formula; symmetry; system; theory; remark; (+/0) charge transition level below the CBM [eV]
Zn5V3O12F; P63/m; Dy on Zn's site; ML-r2SCAN with HSE06 band edges; "further charges may be stable; 4f levels left out"; 0.91
Ra2ZnO3; C2/c, no. 15; Ge(Zn) center; ML-r2SCAN with HSE06 band edges; further charges may be stable; 0.95
yttrium(III) phosphide; F-43m, no. 216; Y(i) center; ML-DD-RSH-CAM; further charges may be stable; 0.30
iron diarsenide; Pnnm, no. 58; Se(As) center; ML-r2SCAN with HSE06 band edges; further charges may be stable; 0.17
Cd5OS4; I-4m2; interstitial H; ML-HSE06; further charges may be stable; 0.01
magnesium orthotellurate; R-3, no. 148; Al(Mg) center; ML-DD-RSH-CAM; further charges may be stable; 1.14
platinous sulfide; P42/mmc, no. 131; Li(i) center; ML-HSE06; further charges may be stable; 0.03
BaMg5Bi4; P-3m1; V on Mg's site; ML-DD-RSH-CAM; further charges may be stable; 0.45
Rb2HgSn; Cmcm; Sr on Rb's site; ML-HSE06; further charges may be stable; 0.04
Ho4Sc2S9; P21/c, no. 14; Ce(Ho) center; ML-DD-RSH-CAM; "further charges may be stable; 4f levels left out"; 1.40
RhGeTe; Pbca; Mn on Te's site; ML-DD-RSH-CAM; further charges may be stable; 0.62
β-potassium bismuth disulfide; -; K(i) center; ML-HSE06; further charges may be stable; 0.00
SrSiSb2; I-42d, no. 122; Sr(Sb) center; ML-r2SCAN+rVV10 with HSE06 band edges; further charges may be stable; 0.46
Ba2Sr3As4; P21/c; C on As's site; ML-HSE06; further charges may be stable; 0.71
Nb2Se9; P-1, no. 2; Br(Se) center; ML-HSE06; further charges may be stable; 1.23
Sr3Si2As4; C2/c; S on As's site; ML-r2SCAN+rVV10 with HSE06 band edges; further charges may be stable; 0.02